Predictions of a model fitted to DFT for real and hypothetical materials (not simulated directly)

[ML-r²SCAN+rVV10] trigonal MgCl₂ (0001)/cubic Bi₂Sn₂O₇ (110): shortest interatomic distance across the interface = 3.19 Å
[ML-r²SCAN+rVV10] Cmcm Pd3S(001) on P21/c Ba3As14(010): shortest interatomic distance across the interface = 2.37 Å
[ML-r²SCAN+rVV10] orthorhombic Cu₂CdGeS₄ (010)/cubic Nb₃Ge (111), fit 2: shortest interatomic distance across the interface = 2.42 Å
[ML-r²SCAN+rVV10] monoclinic Y₂Si₂O₇ (110)/cubic SrZrO₃ (100): shortest interatomic distance across the interface = 2.11 Å
[ML-r²SCAN+rVV10] orthorhombic Sb₂Se₃ (101)/hexagonal Hf (0001), fit 2: shortest interatomic distance across the interface = 2.60 Å
[ML-r²SCAN+rVV10] hexagonal Os (0001)/monoclinic ZrMo₂O₈ (111̄): shortest interatomic distance across the interface = 1.99 Å
[ML-r²SCAN+rVV10] cubic C (100)/rhombohedral CaCN₂ (112̄0): shortest interatomic distance across the interface = 1.50 Å
[ML-r²SCAN+rVV10] hexagonal AlN (112̄0)/cubic GaP (100): shortest interatomic distance across the interface = 1.94 Å
[ML-r²SCAN+rVV10] orthorhombic NiGe (001)/cubic Sr₃BiN (110): shortest interatomic distance across the interface = 1.91 Å
[ML-r²SCAN+rVV10] hexagonal Cr₂AlC (0001)/cubic Sc₂O₃ (110): shortest interatomic distance across the interface = 1.95 Å
[ML-r²SCAN+rVV10] cubic Pt (100)/rhombohedral AgScO₂ (0001): shortest interatomic distance across the interface = 2.57 Å
[ML-r²SCAN+rVV10] I-42d MgGeP2(001) on P-1 In4Sn3O12(01-1): shortest interatomic distance across the interface = 1.72 Å
[ML-r²SCAN+rVV10] cubic PtSn₂ (111)/cubic SrSe (100): shortest interatomic distance across the interface = 2.83 Å
[ML-r²SCAN+rVV10] P21/c La2Si2O7(001) on F-43m BP(110): shortest interatomic distance across the interface = 1.44 Å
[ML-r²SCAN+rVV10] orthorhombic TiGe₂ (010)/tetragonal Hf₂Si (211): shortest interatomic distance across the interface = 2.44 Å
[ML-r²SCAN+rVV10] hexagonal Tb (0001)/trigonal MgCl₂ (0001): shortest interatomic distance across the interface = 3.11 Å
[ML-r²SCAN+rVV10] tetragonal Mn₃Ga (001)/cubic Ge (111): shortest interatomic distance across the interface = 2.50 Å
[ML-r²SCAN+rVV10] cubic MgO (100)/rhombohedral Al₆Ge₅ (101̄1): shortest interatomic distance across the interface = 1.84 Å
[ML-r²SCAN+rVV10] tetragonal Cr₅B₃ (101)/hexagonal CaIn₂P₂ (101̄0): shortest interatomic distance across the interface = 2.19 Å
[ML-r²SCAN+rVV10] P-3m1 Sm2O2Se(01-11) on Ibam Ba2ZnAs2(110): shortest interatomic distance across the interface = 2.68 Å
[ML-r²SCAN+rVV10] Pm-3m TmAu(111) on P-1 HfZrO4(001) [baddeleyite (001)]: shortest interatomic distance across the interface = 2.14 Å
[ML-r²SCAN+rVV10] cubic Rh (111)/cubic Ca (111): shortest interatomic distance across the interface = 2.67 Å
[ML-r²SCAN+rVV10] Pm-3m TmAu(111) on Pnma SrCO3(001): shortest interatomic distance across the interface = 2.28 Å
[ML-r²SCAN+rVV10] orthorhombic LaInO₃ (001)/cubic LiF (100): shortest interatomic distance across the interface = 1.98 Å